Crystal & Symmetry & Method & Result \\
\hline
Re3RhNi2Al2Si4 & No. 99 & ML-r2SCAN meta-GGA & volume 12.7 Å^3/atom \\
Co5Pt3B & Cmcm & ML-r2SCAN meta-GGA & cohesive energy (E_coh) 5.28 eV per atom \\
Ru2Be2Al & No. 139 & ML-r2SCAN meta-GGA & magnitude of the spin polarization at the Fermi level 4.0 % \\
SrHfGe2O7 & Fdd2 & ML-r2SCAN shifted to the HSE06 gap & long-wavelength birefringence 0.034 \\
Hf3Ta3MnGa4B5 & No. 123 & ML-r2SCAN meta-GGA & crystallographic density Dx 11.6 g cm⁻³ \\
KBa2VO5 & No. 140 & ML-r2SCAN meta-GGA & highest LO frequency of the IR-active modes 904 cm-1 \\
Y2FeAcSi4 & No. 38 & ML-r2SCAN meta-GGA & elastic constant C66 70.4 GPa \\
SrMgZn2F8 & No. 2 & ML-r2SCAN+SOC & conduction band spin-splitting energy 0.0 meV \\
La2RhAgZn & No. 11 & ML-r2SCAN meta-GGA & volume 24.5 Å^3/atom \\
Rb5SnO3 & No. 71 & ML-r2SCAN+rVV10 & crystallographic density Dx 3.43 g cm⁻³ \\
C2H10MgN8O4 & No. 14 & ML-r2SCAN+SOC & SOC-induced valence-band spin splitting 0.00 meV \\
RuO2(101) (P42/mnm) grown on Cu(111) (Fm-3m), coincidence cell 2 & - & ML-r2SCAN+rVV10 & work function of RuO2 minus that of Cu 0.30 eV \\
LaYSc3 & C2/m & ML-r2SCAN meta-GGA & lowest plasmon energy 11.5 eV \\
SrAl2O4 & No. 160 & ML-r2SCAN shifted to the HSE06 gap & E_onset (direct absorption, α = 10/μm) 7.09 eV \\
CaTiTeO6 & P-31c & ML-r2SCAN meta-GGA & in-plane electron effective mass m*ab 0.97 m₀ \\
Ca3MnO4 & No. 215 & ML-r2SCAN+rVV10 and r2SCAN & hydrostatic d coefficient magnitude 3.14 pC/N \\